Crystal	Space group	System	Functional	Remark	Result
FeMo2O4	Ima2	-	ML-DFT (r2SCAN)	without LO-TO splitting	highest phonon wavenumber at q = 0 (without LO–TO splitting) 650 cm^-1
amorphous aluminum-tin-selenium (19 at.% Al, 10 at.% Sn and 71 at.% Se)	-	-	ML-r2SCAN+rVV10	a learned potential made the glass	Young's modulus (Y) 23.2 GPa
Ca4Zn3Ru4Pt9	P6_3/mcm	-	ML-DFT (r2SCAN)	-	predicted band gap 0.00 eV
GeGaSe2	C2/c	-	ML-hybrid DFT (HSE06)	-	predicted band gap 0.78 eV
a-Hf-Y-O (cation ratio Hf:Y = 71:29)	-	-	ML-DFT (r2SCAN)	a learned potential made the glass	ε(0) 19.3
Na3H3I2Cl4	P-1	-	ML-r2SCAN+rVV10	-	hole mass 2.99 m0
V3Te2Se2	C2/m	-	ML-DFT (r2SCAN)	-	formation energy per atom -0.82 eV atom⁻¹
titanium carbide (100)/monolayer molybdenum disulfide junction	-	-	ML-r2SCAN+rVV10	-	unrelaxed W_sep 0.47 J m⁻²
Cu(111) on TiC(001) (rock salt structure)	-	-	ML-r2SCAN+rVV10	this method failed a lab check	interfacial cleavage energy 2.54 J m⁻²
Ti3Tc6GePt2O24	C2/m	(40-1) surface	ML-r2SCAN+rVV10	-	ionization potential (IP) 5.98 eV
In0.5625Al0.4375As0.125P0.875/In0.3125Al0.0625Ga0.625As0.8125P0.1875 (substrate: InP(001))	-	-	ML-HSE06 + spin-orbit coupling	this method failed a lab check	conduction band offset ΔEc (positive if lower in In0.5625Al0.4375As0.125P0.875) -0.56 eV
KAs2CoO6	R-3c	-	ML-r2SCAN+U	-	elastic shear modulus 31.5 GPa
RaSn2Cl6	C2/m	(100) surface	ML-r2SCAN+rVV10	-	ionization potential (IP) 6.63 eV
CaPbHf2O6	Pmc21	-	ML-r2SCANh	-	low-frequency dielectric constant 52.9
ZrPt3/AlGaN2(10-10) Schottky contact	-	-	ML-r2SCAN with HSE06 band edges	this method failed a lab check	ΦBn 2.03 eV
amorphous La38Hf35Si22Mo5 oxide	-	-	ML-r2SCAN+rVV10	a learned potential made the glass	mass density 6.47 g/cc